Approximate values from a learned model for known or invented materials (not first-principles results)

ML-r2SCAN+rVV10 run on amorphous Ta33Te67 (remark: a learned potential made the glass) finished: E_form = -0.3 eV per atom
ML-r²SCAN run on SnK2As2O6 (P-3m1, no. 164), (10-10)-oriented surface finished: surface energy per unit area = 0.5 J/m²
ML-RPBE run on Ga3PtCa2 (Cm, no. 8), (0 1 0)-oriented surface finished: S adsorption energy (RPBE) = -2.1 eV
ML-r2SCAN+U run on FeMgCa3KSi4O14 (P1, no. 1), (1 0 1)-oriented surface finished: surface energy per unit area = 1.0 J/m²
ML-HSE run on amorphous Si-Al-O-N (cation ratio Si:Al = 74:26, N/(N+O) = 0.14) (remark: a learned potential made the glass) finished: predicted bandgap energy with band tails included = 5.1 eV
ML-r²SCAN run on Ca5Mg5Zn3GeIr4 (R3m, no. 160) finished: ω_p = 3.0 eV
ML-r2SCAN+rVV10 run on Ba12Zn3As8S5 (P21) finished: shear modulus = 24 GPa
ML-r²SCAN run on SrLa2O4 (Pnma), neutral Sr vacancy, Sr-rich finished: E_form = 7.8 eV